Estimates, from a fitted model

# ML-estimated v_L [km/s]; ML-estimated thermal conductivity [W/(m K)]; ML-estimated volume per atom [Å³]; ML-estimated formation energy [eV/atom]
Zr1.008Se0.112Ir0.98Sb0.9 4.7, 6.2, 20.4, -1.02
Ba0.92Ni4Sb4.3Sn7.7 4.2, 17.4, 22.9, -0.33
Mg2Si0.352Ge0.088Sn0.55Bi0.01 5.7, 3.10, 23.8, -0.27
H15C9N10 3.7, 3.82, 9.66, 0.11
Al0.009SnP0.006C1.017 6.1, 68, 15.85, 0.46
Ga0.97Al0.03 4.2, 45.1, 19.17, -0.06
Mg0.8Zn1.2Si0.79Sn0.2Sb0.01 5.6, 7.5, 19.10, -0.14
Dy2O0.15S2.85 4.7, 1.56, 21.6, -2.43
C1 Co1 Nb2 6.4, 18.8, 13.15, -0.40
Ca(LiO)2 8, 12.0, 10.67, -2.55
Na0.9Ca0.1Ga1.09Ge2.91O8 5.7, 3.03, 12.20, -2.09
Tc2P3 (P-1) 7.3, 13.8, 14.25, -0.55
ZrCoAs (F-43m) 6.0, 13.5, 15.56, -0.93
F2 (P63/mmc) 2.5, 2.47, 15.11, -0.22
Al0.7Sn0.3 4.8, 47.3, 21.6, 0.03
LuNi0.97Co0.03Sb 4.5, 3.84, 20.0, -0.91